However they are worded, all statements below give machine-learned estimates of the named method's results, not calculations or measurements. Some random noise has been added.

We report the ML-r2SCAN bulk-to-interface segregation energy for NbGe2 on Si(111) with Mn at an interstitial site at the interface (remark: an idealized interface) as -2.0 eV.
The ML-r2SCAN number for the minimum segregation energy (interface minus semiconductor interior, at the most favourable site) of the Cr (bcc)/Ge(001) interface with Bi occupying one Ge site (remark: an idealized interface) is -1.5 eV.
The interfacial dopant segregation energy obtained with ML-r2SCAN for Mg on the Si sublattice where Pt meets SiGe(110) (remark: an idealized interface) is about -2.2 eV.
For Ta at an interstitial site at an interface site in the Mo3Ge/Ge(001) stack (remark: an idealized interface), ML-r2SCAN gives the dopant segregation energy (positive if the dopant prefers the semiconductor interior to every interface site) as -3.1 eV.
Method: ML-r2SCAN; property: dopant segregation energy (positive if the dopant prefers the semiconductor interior to every interface site); structure: a single B interstitial at the junction of Zr3Si2 and Ge(111) (remark: an idealized interface); value: -3.7 eV.
With ML-r2SCAN, the segregation energy per dopant atom for substitutional As placed at the ZrNi3-on-Si(001) interface (remark: an idealized interface) is -0.6 eV.
If you need the segregation energy (best interface site versus semiconductor bulk, negative values favour pile-up) for one O atom in an interstitial position at an interface site in the ZrGe (FeB type)/Si(111) stack (remark: an idealized interface), ML-r2SCAN gives about -0.74 eV.
The ML-r2SCAN number for the segregation energy (best interface site versus semiconductor bulk, negative values favour pile-up) of an extra N atom between lattice sites at the boundary between Ge(111) and a film of Zr2Si (remark: an idealized interface) is about -4.2 eV.
With ML-r2SCAN, the best-site segregation energy for the Cu_i defect where Hf5Ga3 meets SiGe(110) (remark: an idealized interface) is -1.91 eV.
In the case of an extra C atom between lattice sites placed at the Ga-on-Si(110) interface (remark: an idealized interface), the segregation energy (minimum dopant energy over interface sites minus its energy within the semiconductor) from ML-r2SCAN is about -2.3 eV.
For the GdSi2 (ThSi2 type)/Si(110) heterointerface hosting substitutional B (remark: an idealized interface), the ML-r2SCAN interfacial dopant segregation energy is -0.7 eV.
This section concerns the Mn interstitial at the buried interface of Co-covered Ge(110) (remark: an idealized interface), whose segregation energy per atom (most stable interface position minus a position inside the semiconductor) in ML-r2SCAN is -3.2 eV.
Note that the ML-r2SCAN minimum segregation energy (interface minus semiconductor interior, at the most favourable site) for substitutional S on the Ge site in the interfacial region of LaZn5 (relaxed from COD 2233312)/Ge(001) (remark: an idealized interface) is -3.39 eV.
For the Ni_i defect sitting between the Ta5Si3 film and the Si(111) surface (remark: an idealized interface), ML-r2SCAN gives the segregation energy (minimum dopant energy over interface sites minus its energy within the semiconductor) as -1.16 eV.
Using ML-r2SCAN, we find that the dopant segregation energy (best interface site relative to the semiconductor interior, negative if the interface is preferred) for B substituting for Si at the interface of Ti3Pt5 on Si(111) (remark: an idealized interface) is -0.46 eV.
